Estimates, from a fitted model

Columns: ML-estimated lattice constant a [Å]; ML-estimated bulk modulus [GPa]; ML-estimated melting point [kelvin]; ML-estimated Debye temperature Θ_D [K]; ML-estimated polycrystalline Young's modulus [GPa]
Sn1 Zn2 (P6/mmm, no. 191), 6.3, 58, 576, 241, 63
Ge2 In1 Y2 (P4/mbm, no. 127), 7.3, 72, 1497, 264, 92
In1 Pb1 (Pm-3m, no. 221), 3.69, 36.2, 426, 97.0, 19.9
Si2Nb0.38W0.62 (P63/mmc, no. 194), 3.88, 212, 2214, 623, 387
Cr3 Cu2 S8 Sb1 (R-3m, no. 166), 8.8, 85, 1265, 321, 94
Ta0.36Ti0.64C (Fm-3m), 4.01, 274, 3386, 729, 516
Ag0.98Zn0.02 (Fm-3m, no. 225), 5.57, 103, 1199, 226, 83
Er10 Hg3 Rh1 (P63/mmc, no. 194), 9.2, 65, 1377, 188, 78